# Output of a DFT surrogate (not calculations)

[ML-r2SCAN+rVV10 with HSE06 band edges] trigonal Ac2O3(01-11) grown on cubic SrTiO3(100): valence offset (film less substrate) = 0.35 eV
[ML-r2SCAN+rVV10 with HSE06 band edges] trigonal Pr2O3(01-11) grown on tetragonal PrSF(001) (remark: 4f levels left out): valence offset (film less substrate) = -0.72 eV
[ML-r2SCAN+rVV10 with HSE06 band edges] Pmc21 AlInN2(100) [wurtzite (11-20)] on Pnma Ca2SiO4(100): valence offset (film less substrate) = 2.01 eV
[ML-r2SCAN+rVV10 with HSE06 band edges] cubic PbS(111) grown on trigonal Te(10-10): valence offset (film less substrate) = 0.33 eV
[ML-r2SCAN+rVV10 with HSE06 band edges] Ibam Ba2ZnAs2(010) on P212121 KAs(001): valence offset (film less substrate) = -0.03 eV
[ML-r2SCAN+rVV10 with HSE06 band edges] post-perovskite CaPtO3(011) grown on monoclinic ScNbO4(010): valence offset (film less substrate) = 1.26 eV
[ML-r2SCAN+rVV10 with HSE06 band edges] R-3m KNdTe2(0001) on Pm-3m SrTiO3(100) (remark: 4f levels left out): valence offset (film less substrate) = 3.14 eV
[ML-r2SCAN+rVV10 with HSE06 band edges] orthorhombic Sr2In2O5(100) grown on chalcopyrite CuBS2(110): valence offset (film less substrate) = -0.11 eV
[ML-r2SCAN+rVV10 with HSE06 band edges] orthorhombic Bi2O2S(110) grown on α-Cr2O3(0001): valence offset (film less substrate) = 0.72 eV
[ML-r2SCAN+rVV10 with HSE06 band edges] antifluorite Li2O(111) grown on hexagonal InGaO3(11-20): valence offset (film less substrate) = 0.50 eV
[ML-r2SCAN+rVV10 with HSE06 band edges] rhombohedral CsICl2(11-20) grown on cubic ZnS(111)A: valence offset (film less substrate) = -0.71 eV
[ML-r2SCAN+rVV10 with HSE06 band edges] tetragonal NdOBr(001) grown on orthorhombic KCuO2(010) (remark: 4f levels left out): valence offset (film less substrate) = -3.05 eV
[ML-r2SCAN+rVV10 with HSE06 band edges] Pmc21 AlInN2(100) [wurtzite (11-20)] on Pnnm CaCl2(010): valence offset (film less substrate) = 1.64 eV
[ML-r2SCAN+rVV10 with HSE06 band edges] hexagonal BeO(11-20) grown on cubic BAs(110), lattice match 2: valence offset (film less substrate) = -4.30 eV
[ML-r2SCAN+rVV10 with HSE06 band edges] corundum-type Mg4Nb2O9(0001) grown on TiO2(112) [I41/amd]: valence offset (film less substrate) = 1.94 eV
[ML-r2SCAN+rVV10 with HSE06 band edges] P42/mnm MgF2(110) on Pnma SnS(100): valence offset (film less substrate) = -6.64 eV
[ML-r2SCAN+rVV10 with HSE06 band edges] trigonal Pr2O2Se(01-11) grown on tetragonal SnO2(110), lattice match 2 (remark: 4f levels left out): valence offset (film less substrate) = 2.67 eV
[ML-r2SCAN+rVV10 with HSE06 band edges] tetragonal HgI2(001) grown on rhombohedral CaPdF6(01-12): valence offset (film less substrate) = 3.41 eV
[ML-r2SCAN+rVV10 with HSE06 band edges] hexagonal WSe2(0001) grown on rhombohedral ScCl3(0001): valence offset (film less substrate) = 3.85 eV
[ML-r2SCAN+rVV10 with HSE06 band edges] cation-ordered rock-salt Li3NbO4(110) grown on cubic BaS(100): valence offset (film less substrate) = -2.01 eV
[ML-r2SCAN+rVV10 with HSE06 band edges] rhombohedral RbDyS2(0001) grown on trigonal HfS2(0001) (remark: 4f levels left out): valence offset (film less substrate) = 1.30 eV
[ML-r2SCAN+rVV10 with HSE06 band edges] hexagonal MoS2(0001) grown on zinc-blende AlSb(110): valence offset (film less substrate) = -0.54 eV
[ML-r2SCAN+rVV10 with HSE06 band edges] orthorhombic FeSe2(010) grown on cubic ZnS(100): valence offset (film less substrate) = 1.18 eV
[ML-r2SCAN+rVV10 with HSE06 band edges] P21/c SrNb2O6(010) on P-43m Cu3WTe4(100): valence offset (film less substrate) = -2.76 eV
[ML-r2SCAN+rVV10 with HSE06 band edges] hexagonal WS2(0001) grown on hexagonal ZnS(10-10) [4H polytype]: valence offset (film less substrate) = 1.05 eV
[ML-r2SCAN+rVV10 with HSE06 band edges] cubic SiC2N4(110) grown on rhombohedral RbHoO2(0001), lattice match 2 (remark: 4f levels left out): valence offset (film less substrate) = -2.71 eV
[ML-r2SCAN+rVV10 with HSE06 band edges] cubic NaBr(100) grown on tetragonal CuGaS2(110), lattice match 2: valence offset (film less substrate) = -1.96 eV
[ML-r2SCAN+rVV10 with HSE06 band edges] Pm-3m SrTiO3(110) on P-3m1 Nd2O3(0001) (remark: 4f levels left out): valence offset (film less substrate) = -0.30 eV
[ML-r2SCAN+rVV10 with HSE06 band edges] Fm-3m LiBr(110) on Pca21 ZrO2(100): valence offset (film less substrate) = 1.05 eV
[ML-r2SCAN+rVV10 with HSE06 band edges] Fm-3m CaF2(111) on I4/mmm Ba2ZrO4(001): valence offset (film less substrate) = -4.05 eV
[ML-r2SCAN+rVV10 with HSE06 band edges] tetragonal PrSF(001) grown on β-PbF2(110) (remark: 4f levels left out): valence offset (film less substrate) = 1.68 eV
[ML-r2SCAN+rVV10 with HSE06 band edges] cubic SrTe(100) grown on monoclinic Al2O3(100): valence offset (film less substrate) = 3.47 eV